Machine-learning estimates, not calculations

ML-r2SCAN+rVV10 gives P63/mmc Mo2GaC(0001) on Fm-3m SrF2(111) (remark: this method failed a lab check: work of separation) a work of separation of 0.7 J/m².
ML-r2SCAN+rVV10 gives a marcasite-type CuSe$_2$(010)/α-Ti$_3$AlC$_2$(0001) junction a work of separation of 4.1 J/m².
ML-r2SCAN+rVV10 predicts that Pm-3m TaIr3(110) on F-43m CdTe(110) (remark: this method failed a lab check: work of separation) has a work of separation of 2.2 J/m².
ML-r2SCAN+rVV10 gives the GaN(10−10) (wurtzite type)–Ni(001) interface (remark: this method failed its lab check) a work of separation of 2.8 J/m².
ML-r2SCAN+rVV10 gives a cubic KCl(100)/orthorhombic SiS$_2$(010) junction a work of separation of 0.2 J/m².
ML-r2SCAN+rVV10 predicts that a monoclinic Sr$_2$Ru$_3$O$_{10}$(100)/cubic CoSi$_2$(111) junction has a work of separation of 2.2 J/m².
ML-r2SCAN+rVV10 predicts that a face-centered cubic Ag(100)/NaCl-type NdTe(100) junction has a work of separation of 1.2 J/m².
ML-r2SCAN+rVV10 predicts that an orthorhombic RbO(001)/spinel Mg$_2$GeO$_4$(110) junction has a work of separation of 1 J/m².
ML-r2SCAN+rVV10 gives a fcc Au(100)/rhombohedral RbErS$_2$(0001) junction (remark: this method failed a lab check: work of separation) a work of separation of 0.4 J/m².
ML-r2SCAN+rVV10 gives a NaCl-type HoAs(100)/orthorhombic IrSi(011) junction a work of separation of 1.8 J/m².
ML-r2SCAN+rVV10 predicts that a D88 Ti$_5$Si$_3$(10-10)/ZrSi2-type HfGe$_2$(001) junction has a work of separation of 3.7 J/m².
ML-r2SCAN+rVV10 gives I41/amd LuPO4(110) on R-3 ZnSnF6(01-12) a work of separation of 0.8 J/m².
ML-r2SCAN+rVV10 predicts that a kagome CoSn(20-21)/tetragonal CuGaS$_2$(103) junction (remark: this method failed a lab check: work of separation) has a work of separation of 1.6 J/m².
ML-r2SCAN+rVV10 gives a rhombohedral Ti$_5$Al$_2$C$_3$(0001)/A15 Nb$_3$Au(110) junction a work of separation of 4.1 J/m².
ML-r2SCAN+rVV10 gives a fcc Cu(100)/thortveitite-type Lu$_2$Si$_2$O$_7$(110) junction (remark: this method failed a lab check: work of separation) a work of separation of 0.9 J/m².
ML-r2SCAN+rVV10 gives an orthorhombic Cu$_2$GeTe$_3$(010)/rhombohedral RbSmO$_2$(0001) junction (remark: this method failed a lab check: work of separation) a work of separation of 0.4 J/m².